Machine-learning estimates.

Calculations on melt-quenched amorphous Ge38Se34Te15P13 with ML-r2SCAN+rVV10 (remark: a learned potential made the glass) yield a mean bond length of 2.47 Å.
Calculations on rhombohedral As (0001)/hexagonal AlN (0001)B, lattice match 2 with ML-r2SCAN+rVV10 yield an interface dipole of 0.7 eV.
With ML-r2SCAN+rVV10, we obtain for the Sr (001)/Nb2O5 (111) interface (remark: this method failed a lab check) a work of adhesion (at most twice the metal's surface energy) of 0.9 J/m².
With ML-r2SCAN meta-GGA, we obtain for Nd6Al2ZnSi9 (space group P-4m2) a reflectance (633 nm) of 55 %.
With ML-r2SCAN meta-GGA, we obtain for InGeAsPt8 (space group R3) a resistivity times mean free path of 29 ×10⁻¹⁶ Ω m².
Calculations on B6H3KBr2O4 (space group Cc) with ML-r2SCAN+rVV10 and r2SCAN yield a highest polar longitudinal frequency of 2980 cm-1.
With ML-r2SCAN meta-GGA, we obtain for V5MoAl4 (space group P4/mmm) an interband ε2 (5 eV) of 10.
With ML-r2SCAN meta-GGA, we obtain for Hf3RhIr2Al3 (space group P-62m) a mean interband ε2 from 800 to 2500 nm of 27.
Calculations on Sr4Mg11Cu8Te2Pd5 (space group Cm) with ML-r2SCAN meta-GGA yield a reflectance (450 nm) of 51 %.
Calculations on HfPtO4 (space group P-1) with ML-r2SCAN meta-GGA yield a r2SCAN gap without the coupling of 1.4 eV.
Calculations on MgPdAu2Zn2 (space group Pmn21) with ML-r2SCAN meta-GGA yield a resistivity times mean free path along best axis of 10 ×10⁻¹⁶ Ω m².
Calculations on CaCuYSe3 (space group P21/m) with ML-HSE06 hybrid DFT yield a reflectance below the gap of 0.19.
With ML-r2SCAN+rVV10 with HSE06 band edges, we obtain for palmierite-type Ba3V2O8 (01-15) covered by hexagonal BN (0001), lattice match 3 a conduction offset (film less substrate) of 1.3 eV.
Calculations on Ba5LaSi6 (space group Pnma) with ML-r2SCAN meta-GGA yield an elastic constant (C13) of 23 GPa.
With ML-r2SCAN meta-GGA, we obtain for LiCrSe2 (space group R3m) (at 300 K) a lattice thermal conductivity in 100 nm grains of 4 W/(m K).
Calculations on La4MgIn2Ag3 (space group P-3) with ML-r2SCAN meta-GGA (remark: probably metallic, and in good metals electrons carry most of the heat) yield a minimum lattice thermal conductivity of 0.38 W/(m K).